Estimated by a model fitted to DFT

Task: estimate the surrogate r2SCAN+rVV10 result for P-3m1 SiTe2(10-10) on I-42d CuBS2(101) (remark: this method failed a lab check: work of separation).
Answer: separation work 0.6 J m-2